Output of a DFT surrogate for real and hypothetical materials (not simulated directly).

Within ML-r2SCAN+rVV10, Fm-3m NaI(100) on P63/mmc Er(0001) (remark: this method failed a lab check) is found to have a work per unit area to separate the interface into two free surfaces of 0.8 J m⁻².
Within ML-r2SCAN, tetragonal ErPt$_{4}$Si$_{2}$ (P4$_{2}$/mnm, tetragonal) is found to have an electron-phonon resistivity at 300 K of 45 micro-ohm cm.